ML-r2SCAN with spin–orbit coupling gives KCaGd2Y3O5Cl6 (Cm) a r2SCAN gap with SOC of 0.7 eV.
ML-r2SCAN predicts that KGaSe (P63/mmc, no. 194) (evaluated at temperature T = 300 K) has a median τ_ph (heat carriers) of 6 ps.
ML-r2SCAN gives ordered Sr0.5Ca0.5B2O4 (P-1, no. 2) a max. polar LO freq. of 1541 cm-1.
ML-r2SCAN+rVV10 predicts that PrAcNiIr (R3m) has a reflectance (λ = 633 nm) of 55 %.
ML-r2SCAN gives Th2NbSe6 (P6/mmm, no. 191) a reflectance (λ = 450 nm) of 33 %.
ML-HSE06 gives GaCoGeSe2O9 (I213) a birefringence magnitude of 0.01.
ML-r2SCAN+U predicts that Mg5MnV2O8 (I212121, no. 24) (evaluated at temperature T = 300 K) has a lattice contribution to the thermal conductivity with 100 nm grains of 11 W m-1 K-1.
ML-r2SCAN gives V2MnPtC (P4/mmm, no. 123) an interband imaginary permittivity ε″ at 3 eV of 16.
ML-r2SCAN predicts that TiRhTe (P-3m1) has a reflectance (λ = 633 nm) of 44 %.
ML-r2SCAN gives ZrMn9Ni18Rh4 (Cm, no. 8) a P(E_F) of -27 %.
ML-r2SCAN predicts that AlPd4Zn2Si (P4/mmm, no. 123) has an interband imaginary permittivity ε″ at 1 eV of 7.
ML-r2SCAN predicts that CsTaAs2 (C2/c) has a ρ_calc of 5.4 g/cm^3.
ML-r2SCAN gives the V_{O}[0] defect in thulium titanate (Fd-3m, no. 227) (O-rich regime) (remark: 4f moments left out) a variation of the total magnetic moment of 0.0 μB.
ML-r2SCAN and r2SCAN+rVV10 gives CdSnAsP (I212121, no. 24) a birefringence magnitude of 0.03.
ML-r2SCAN gives Sc2SbSi2 (Cmmm, no. 65) an interband imaginary permittivity ε″ at 5 eV of 10.
ML-r2SCAN+rVV10 predicts that Pb3SnTe4 (R-3m, no. 166) has an estimated direct gap E_g^dir of 0.6 eV.
ML-r2SCAN shifted to the HSE06 gap gives Na4ZrZnGeSe7 (P-1) an optical absorption edge at 10 μm⁻¹ (direct transitions only) of 2.7 eV.
ML-r2SCAN predicts that Ca4La2Mg7In7Pd4 (Pmmn, no. 59) (remark: probably metallic, and in good metals electrons carry most of the heat) has a minimum lattice thermal conductivity of 0.58 W m-1 K-1.
ML-r2SCAN gives ZnSrS2 (R3m, no. 160) an electronic dipole polarizability of 13 Å³ per formula unit.
ML-r2SCAN predicts that YRhTi (Imma, no. 74) has a reflectance (λ = 650 nm) of 56 %.
ML-r2SCAN+rVV10 gives the V_{Pt}[0] defect in Pt3Se4 (R-3m, no. 166) (Pt-rich regime) a formation energy before relaxation of 2.5 eV.
ML-r2SCAN+rVV10 gives RbCl(100) [Fm-3m]/Au(110) [Fm-3m], fit 4 a shortest interatomic distance across the interface of 2.7 angstrom.
ML-r2SCAN gives Sr2PtCu3Sn4 (P-4m2, no. 115) an interband imaginary permittivity ε″ at 1 eV of 28.
ML-r2SCAN gives HfScPd3CS7 (P-4m2, no. 115) a reflectance (λ = 633 nm) of 36 %.